Machine-learning estimates, not calculations

Q: What does surrogate HSE06 give for the P_Si-Pt_Si pair in 4H-SiC (P63mc) (remark: shallow levels aren't counted)?
A: The CBM-referenced depth of ε(0/-1) is 1.01 eV.

Task: estimate the ML-predicted HSE06 result for the Al-on-Zr substitution adjacent to interstitial Na in monoclinic ZrO2 (P21/c) (remark: shallow levels aren't counted).
Answer: depth of the +1/0 level below the CBM 4.51 eV